Estimates, from a fitted model

For each compound: ML-estimated elastic stiffness constant C11 [gigapascals]; ML-estimated linear thermal expansion coefficient [10⁻⁶/K]; ML-estimated fusion temperature [K]
Mn0.24Pt3.76: 326, 9, 1800
VSi1.4Ge0.6: 323, 11, 1700
Mo3Sb6.63Te0.37: 182, 11, 1500
Na0.25Hg0.75Br: 20.8, 53, 530
MnSiB2Rh4 [I4/mcm, #140]: 333, 10, 1700
Zn0.74Fe0.18Mg0.08Ga0.8Al1.19O4: 287, 6.5, 1900
RbBaF3: 71, 23, 1300
Ti0.44Ni1.56: 289, 11, 1600
ordered Cs0.5Rb0.5Cl: 36.9, 42, 890
Mo3Sb6.4Se0.6: 189, 11, 1500
ordered CsMnIn0.5Ga3.5As5: 86, 11, 1200
SrLi2Br4: 42.3, 35, 840
Rb2AgBiBr6: 40.1, 25, 780
Ti1.01Ni0.99 [Pm-3m, #221]: 164, 11, 1600
Cs0.2Rb0.8Br: 33.2, 41, 910
ScFeF6: 51, 19, 1100
Ag2PtF6: 55, 25, 680
Rb3AgCr2O8 [P-3m1, #164]: 51, 29, 960
NaTl2BiBr6: 29.9, 31, 680
La2.4Pr0.6SnN0.9O0.05: 127, 11, 1800
LaMn: 62, 12, 1100
MnCl0.06F1.94: 105, 13, 1300
Br6EuTb: 38.5, 20, 930
Zr0.3Sr2.7: 19.6, 23, 940